Ba2TeSe2 (I4/mmm) | ML-r2SCAN and r2SCAN+rVV10 | static dielectric constant κ 17.2
AlO(NO3) (Pcca) | ML-r2SCAN+rVV10 | estimated band gap Eg 3.55 eV
Ce7Y3V5O24 (Pnma) | ML-r2SCAN+U | estimated band gap Eg 0.11 eV
LiSrMgSiN3 (C2/m), at 300 K | ML-r²SCAN | isotopically pure lattice thermal conductivity 4.7 W m⁻¹ K⁻¹
Mn8Si(11-23) surface (R-3) | ML-r²SCAN | vacuum work function 4.06 eV
Pt20H13ClO3 (P-1) | ML-r2SCAN+rVV10 | heat of formation -0.11 eV/atom
Nd8AsO8 (P-1) | ML-PBEsol | elastic shear modulus 59 GPa
HfV4As3 (Pnma) | ML-r2SCAN, quasi-harmonic to first order | αV/3 at room temperature (r2SCAN) 10.2 ppm/°C
Te4Mo7WO24 (P42/mnm) | ML-r2SCAN+U, with HSE06's ε∞ | static dielectric constant κ 20.4
AlN(10-10)/RbPrSe2(10-11) interface | ML-r2SCAN+rVV10 with HSE06 band edges (remark: 4f levels left out) | band offset VBM(AlN) − VBM(RbPrSe2) -1.08 eV
β-(InxGa1−x)2O3 (x = 0.25)/β-(AlxGa1−x)2O3 (x = 0.125) heterojunction, strained to β-Ga2O3 (001) | an ML model of a dielectric-dependent hybrid + SOC (remark: this method failed a lab check) | band offset CBM(β-Al0.25Ga1.75O3) − CBM(β-In0.5Ga1.5O3) 0.52 eV
Ag2CdSnTe2Se2 (C2) | ML-HSE06 | estimated band gap Eg 0.69 eV
ScRu/F-terminated diamond(110) Schottky junction | ML-r2SCAN with HSE06 band edges (remark: this method failed a lab check) | electron injection barrier 1.30 eV
CsGeH (P1), at a temperature of 300 K | ML-r2SCAN+rVV10 | isotopically pure lattice thermal conductivity 0.94 W m⁻¹ K⁻¹
KTa13O33 (C2/m) | ML-HSE06 | high-frequency dielectric constant 4.10
film of V3Sn(110) on CdAs2O6(10-10) | ML-r2SCAN+rVV10 with HSE06 band edges (remark: this method failed a lab check) | electron injection barrier 0.23 eV
La2O2(O2) (C2/m), (010)-oriented surface, from the bulk band edges | ML-r²SCAN | IP 4.35 eV
Si1−xSnx (x = 0.03125)/Si1−xGex (x = 0.71875) heterojunction, strained to Ge (001) | ML-HSE06 + SOC (remark: this method failed a lab check) | band offset VBM(Si0.96875Sn0.03125) − VBM(Si0.28125Ge0.71875) -0.31 eV
NiAs on F-terminated diamond(111) | ML-r2SCAN with HSE06 band edges (remark: this method failed a lab check) | electron injection barrier 1.16 eV
Ti(0001)/TiO2-ended SrTiO3(001) interface | ML-r2SCAN+rVV10 with HSE06 band edges | electron injection barrier -0.01 eV
TaOsS4 (2L) | ML-r2SCAN+rVV10 (remark: this method failed a lab check) | reversible work of separation per unit interface area 0.362 J/m²
Cs3TlSb2 (C2/m), vacancy on the Sb sublattice | ML-r2SCAN+rVV10 with HSE06 band edges (remark: further charges may be stable) | (0/-) thermodynamic transition level above the valence band edge 0.86 eV
Ti2CN(100) surface (Fd-3m) | ML-r²SCAN | vacuum work function 3.44 eV
CoPTe (P213) | ML-r²SCAN (remark: without LO-TO splitting) | highest optical phonon frequency at Γ 371 cm^-1